Formula & Symmetry & System & Theory & Remark & Result \\
\hline
LaGaO3(001) (Pnma)/InS(100) (Pnnm) heterojunction & - & - & ML-r²SCAN+rVV10 with HSE06 band edges & - & valence band lineup (LaGaO3 measured from InS) -1.39 eV \\
R-3m Y2C(10-14) on Ia-3 Gd2O3(110), fit 2 & - & - & ML-r²SCAN+rVV10 with HSE06 band edges & this method failed a lab check; 4f levels left out & Ec − EF at the interface 0.89 eV \\
crystalline Nb3Ta on amorphous HfO2 & - & - & ML-r2SCAN & a learned potential made the glass & unrelaxed interfacial separation energy per unit area 3.03 J/m² \\
(021) CsNa2Cl3·2H2O surface & C2/c & from the bulk band edges & ML-HSE06 & - & E_vac − E_VBM 7.48 eV \\